Zn2Si12Ni10Ru7W [R-3m], (11-20) surface by ML-RPBE => adsorption energy of H by RPBE -0.50 eV